Surrogate-model predictions

Crystal & Theory & Remark & Result \\
\hline
tetragonal magnesium fluoride (110) on a tetragonal hafnium silicate (101) substrate & ML-predicted r2SCAN+rVV10 & - & interface separation energy 0.77 J m-2 \\
indium(101)/bismuth oxychloride (001) stack & ML-predicted r2SCAN+rVV10 & this method failed a lab check: a work of adhesion's change between two substrates & work of interfacial separation per unit area 0.35 J m-2 \\
cubic silver(110) on a trigonal tin disulfide (0001) substrate & ML-predicted r2SCAN+rVV10 & this method failed a lab check: work of separation & interface separation energy 0.91 J m-2 \\
Fm-3m TbAs(100) on Cmcm CaAg(001) & ML-predicted r2SCAN+rVV10 & - & interface separation energy 1.42 J m-2 \\
cubic lithium hydride (100) on a tetragonal Si$_3$Ge(112) [diamond structure (110)] substrate & ML-predicted r2SCAN+rVV10 & - & interface separation energy 0.46 J m-2 \\
cubic copper(111) on an orthorhombic RuGa$_2$(111) substrate & ML-predicted r2SCAN+rVV10 & this method failed a lab check: work of separation & interface separation energy 2.82 J m-2 \\
tetragonal Nb$_3$Si(110) on an orthorhombic ditungsten carbide (010) substrate & ML-predicted r2SCAN+rVV10 & - & interface separation energy 5.78 J m-2 \\
orthorhombic BaAg$_2$(121) on a cubic lanthanum phosphide (100) substrate & ML-predicted r2SCAN+rVV10 & this method failed a lab check: work of separation & interface separation energy 1.04 J m-2 \\
sodium(110)/TaN-terminated ditantalum nitride (−12−11) stack & ML-predicted r2SCAN+rVV10 & this method has passed no lab check, and failed one on pairs that react & work of interfacial separation per unit area 1.21 J m-2 \\
cubic iron rhodium (110) on an orthorhombic scandium aluminate (100) substrate & ML-predicted r2SCAN+rVV10 & this method failed a lab check: work of separation & interface separation energy 1.85 J m-2 \\
hexagonal tungsten mononitride (10-12) on an orthorhombic TaVO$_5$(100) substrate & ML-predicted r2SCAN+rVV10 & this method failed a lab check: work of separation & interface separation energy 1.32 J m-2 \\
cubic chromium(110) on a rhombohedral copper indium oxide (01-12) substrate & ML-predicted r2SCAN+rVV10 & this method failed a lab check: work of separation & interface separation energy 2.7 J m-2 \\